# Values estimated by a neural network

We ran ML-r²SCAN with HSE06 band edges on the point defect O_i in BaAl2(As2O7)2 (P-1, triclinic) (at the defect's most favorable μ limit) (remark: further charges may be stable) and found that its formation energy with Fermi level in mid gap is 3.01 eV.